Surrogate-model predictions

- Zr(0001) on Ta₃N₅(110): surrogate r2SCAN+rVV10 (remark: this method failed its lab check) W_sep 3.7 J/m²
- P21/m MoTe2(001) on Fm-3m LiBr(110): surrogate r2SCAN+rVV10 (remark: this method failed a lab check: work of separation) W_sep 0.2 J/m²
- MAX-phase Ti₂GaN(0001)/tetragonal V₃B₂(110) interface: surrogate r2SCAN+rVV10 W_sep 5.6 J/m²
- I4/mmm Pt2Si(101) on Cmc21 WP2(010): surrogate r2SCAN+rVV10 W_sep 1.8 J/m²
- Fm-3m Rh(111) on Fd-3m NdPt2(100): surrogate r2SCAN+rVV10 W_sep 3.7 J/m²
- orthorhombic NiGe(001)/rhombohedral GeSb₂Te₄(0001) interface: surrogate r2SCAN+rVV10 (remark: this method failed a lab check: work of separation) W_sep 0.6 J/m²
- Pm-3m CuAu3(111) on R3m MoS2(0001): surrogate r2SCAN+rVV10 (remark: this method failed a lab check: work of separation) W_sep 0.6 J/m²
- P6/mmm CoSn(10-10) on Fm-3m Cu(111): surrogate r2SCAN+rVV10 W_sep 2.7 J/m²
- α-W(100)/B2 TiTc(100) interface: surrogate r2SCAN+rVV10 W_sep 9 J/m²
- trigonal Ni₂In₃(0001)/cubic HfN(100) interface: surrogate r2SCAN+rVV10 W_sep 1.7 J/m²
- Au(111) on GaPO₄(011̄2): surrogate r2SCAN+rVV10 (remark: this method failed a lab check: a work of adhesion's change between two substrates) W_sep 0.4 J/m²
- I4/mmm ZrAl3(001) on Fm-3m CaTe(100): surrogate r2SCAN+rVV10 (remark: this method failed a lab check: work of separation) W_sep 0.5 J/m²
- Pm-3m ZrIr3(100) on Pm-3m ZrRu(111): surrogate r2SCAN+rVV10 W_sep 5.1 J/m²
- cubic CoSi₂(110)/hexagonal BN(0001) interface: surrogate r2SCAN+rVV10 (remark: this method failed a lab check: work of separation) W_sep 0.4 J/m²
- P63/mmc Be(10-11) on Fm-3m ScSe(100): surrogate r2SCAN+rVV10 W_sep 1.5 J/m²
- rhombohedral Bi(0001)/cubic NaF(100) interface: surrogate r2SCAN+rVV10 (remark: this method failed a lab check: work of separation) W_sep 0.2 J/m²
- Tl(0001) on Si-ended Mo₅Si₃(110): surrogate r2SCAN+rVV10 (remark: this method has passed no lab check, and failed one on pairs that react) W_sep 1.2 J/m²
- C49 ZrSi₂(010)/cubic BaF₂(110) interface: surrogate r2SCAN+rVV10 (remark: this method failed a lab check: work of separation) W_sep 0.8 J/m²
- antiperovskite Ti₃AlC(111)/trigonal NiTe₂(0001) interface: surrogate r2SCAN+rVV10 W_sep 2.4 J/m²
- orthorhombic Sr₃Sn₂O₇(100)/cubic BaZrO₃(100) interface: surrogate r2SCAN+rVV10 W_sep 2.7 J/m²
- fcc Au(111)/orthorhombic Pd₃Te₂(021) interface: surrogate r2SCAN+rVV10 W_sep 1.8 J/m²
- hexagonal NiSb(101̄1)/cubic TiRu(111) interface: surrogate r2SCAN+rVV10 W_sep 3.8 J/m²
- trigonal TiSe₂(0001)/PbFCl-type BaHCl(001) interface: surrogate r2SCAN+rVV10 (remark: this method failed a lab check: work of separation) W_sep 0.3 J/m²
- Pm-3m YZn(100) on I41/amd Sn(110): surrogate r2SCAN+rVV10 W_sep 2.5 J/m²
- AgMg(110) on MgF₂(110): surrogate r2SCAN+rVV10 (remark: this method failed a lab check: a work of adhesion's change between two substrates) W_sep 0.6 J/m²
- cubic LaSn₃(100)/tetragonal HgCdTe₂(001) [zincblende (100)] interface: surrogate r2SCAN+rVV10 (remark: this method failed a lab check: work of separation) W_sep 1.3 J/m²
- Pnma TcP3(100) on P4/nmm PbBrF(001): surrogate r2SCAN+rVV10 W_sep 0.3 J/m²
- cubic ScAuSn(110)/monoclinic Bi₂In₄S₉(001) interface: surrogate r2SCAN+rVV10 W_sep 1.5 J/m²
- rhombohedral PdCoO₂(0001)/tetragonal CuAu(101) interface: surrogate r2SCAN+rVV10 W_sep 3.8 J/m²
- I4/mmm MoSi2(110) on I4/mmm Y2BiO2(101): surrogate r2SCAN+rVV10 W_sep 1.3 J/m²
- cubic CaSe(100)/rhombohedral KHoS₂(0001) interface: surrogate r2SCAN+rVV10 W_sep 0.2 J/m²
- Ti(0001) on B-ended W₂B(001): surrogate r2SCAN+rVV10 (remark: this method has passed no lab check, and failed one on pairs that react) W_sep 5.7 J/m²